Machine-learning estimates, not calculations

We ran estimated HSE on the Cr-Ba pair (Cr_i–Ba_Hf) in monoclinic hafnium dioxide [P2_1/c] (remark: shallow levels aren't counted) and found that its (2+/4+) CTL below the CBM is 5.24 eV.

We ran ML-HSE on the vacancy-vacancy pair (V_Ti–V_Ti) in anatase (titania) (remark: shallow levels aren't counted) and found that its (8-/4-) CTL below the CBM is 1.41 eV.